Estimates, from a fitted model

ML-estimated modulus of elasticity [GPa]:
La2ZnSi2 120
Ag2As 64
K5MnO6 39
As2O8Sr3 100
Hf3Mg2C2N3 330
Hf0.4Ta0.6C0.94 502
Zr2V3C4N 400
Sc5Hf3P8 190
Li4Al2Si4S13 50
Ta0.54Fe0.27Pd0.03Al0.16 (R-3m, #166) 250
HoGe0.03B3.97 330
LiPdPO4 80
Tl9Co13 90
DyPH5CO7 46
Sc3MgN 160
Cd6SnGe2 62
Nb2Sn2O 140
Ba2La2ZnMo2O12 120
Ti2V2C3O 400
Be11.96B1.04Gd 260
Ge2BSe (P6_3/mmc, #194) 79
Zr0.9Nb0.1S (Fm-3m) 170
K4Sb23 29
HfZrMoC3 430
Er0.667Tb0.667Gd0.02Lu0.647Si2O7 170
Ti2TaNi4 160
Hf2Mn3SiSn4 150
Ag2Se0.88S0.12 33
Ta0.33Fe0.22Sn0.2115Ge0.2385 200
Hf0.2Ti0.8 120
Zr0.3Pr0.7C0.96 160
Sr0.5Ca0.5CuO2 (P4/mmm) 180